Crystal; Method; Barrier height ΦBn [eV]
interface between TiN(001) and CaCO3(10−14); ML-r2SCAN+rVV10 with HSE06 band edges; 2.23
interface between CuZn(110) and Sr-terminated SrSnO3(010); ML-r2SCAN+rVV10 with HSE06 band edges; 0.63
interface between Pd(111) and SnO(001); ML-r2SCAN+rVV10 with HSE06 band edges; -0.07
interface between Mo(110) and HfGeO4(112); ML-r2SCAN+rVV10 with HSE06 band edges; 2.30
interface between CoAl(110) and InTaO4(010); ML-r2SCAN+rVV10 with HSE06 band edges; 1.50
interface between Pb(111) and SrF2(110); ML-r2SCAN+rVV10 with HSE06 band edges; 3.95
interface between Pt(001) and NaTaO3(001); ML-r2SCAN+rVV10 with HSE06 band edges; 0.96
interface between La(111) and ScN(001); ML-r2SCAN+rVV10 with HSE06 band edges; -0.42
Sb(0001) on Ca-ended CaSnO3(010) (orthorhombic perovskite structure); ML-r2SCAN+rVV10 with HSE06 band edges; 1.58
interface between Al(111) and polar orthorhombic hafnia-type ZrO2(110); ML-r2SCAN+rVV10 with HSE06 band edges; 1.32
interface between TiN(001) and corundum-type In2O3(0001); ML-r2SCAN+rVV10 with HSE06 band edges; -0.74
interface between Ga(010) and corundum-type In2O3(11−20); ML-r2SCAN+rVV10 with HSE06 band edges; -0.67
Na(110) on LiYF4(112) (scheelite structure); ML-r2SCAN+rVV10 with HSE06 band edges; 2.21
interface between Ni(001) and Ta3N5(110); ML-r2SCAN+rVV10 with HSE06 band edges; 0.52
Na(110) on SrF2(110) (fluorite structure); ML-r2SCAN+rVV10 with HSE06 band edges; 1.81
interface between La(001) and Sr-terminated SrSnO3(010); ML-r2SCAN+rVV10 with HSE06 band edges; -0.30
interface between Pb(001) and Li2CO3(001); ML-r2SCAN+rVV10 with HSE06 band edges; 3.48
interface between Zn(0001) and baddeleyite-type HfO2(111); ML-r2SCAN+rVV10 with HSE06 band edges; 1.50
interface between TiAl(101) and α-cristobalite-type SiO2(111); ML-r2SCAN+rVV10 with HSE06 band edges; 3.95
interface between Cu(001) and tetragonal zirconia-type ZrO2(001); ML-r2SCAN+rVV10 with HSE06 band edges; 1.12
interface between K(110) and LiCl(001); ML-r2SCAN+rVV10 with HSE06 band edges; 1.73
interface between W(110) and rutile-type GeO2(110); ML-r2SCAN+rVV10 with HSE06 band edges; 0.77
interface between Mo(110) and LiGaO2(100); ML-r2SCAN+rVV10 with HSE06 band edges; 1.15
interface between W(110) and KTaO3(110); ML-r2SCAN+rVV10 with HSE06 band edges; -0.30